Learned estimates of DFT results for materials that may not exist:

[ML-r2SCAN+rVV10 with HSE06 band edges] orthorhombic germanium difluoride (011)/neodymium oxyfluoride (001) [P4/nmm] heterointerface (remark: 4f levels left out): valence offset (film less substrate) = 0.4 eV
[an ML model of a dielectric-dependent hybrid + spin-orbit coupling] interface of BaHf0.75Sn0.25O3 with strontium stannate grown on Ba0.5Pb0.5HfO3(001) (remark: this method failed a lab check): hole barrier from the first layer into the second = 0.1 eV
[ML-r2SCAN+rVV10 with HSE06 band edges] hexagonal Nb2AlC(0001) deposited on orthorhombic silver(III) oxide (010) (remark: this method failed a lab check): electron barrier = 0.4 eV
[ML-r2SCAN+rVV10] interface between palladium(001) and lithium oxide (110) (antifluorite type) (remark: this method failed a lab check): work of separation = 1.3 J/m²